{"compound": "NbCoIrAl", "space_group": "F-43m", "method": "ML-r2SCAN", "bulk over shear modulus": 2.37}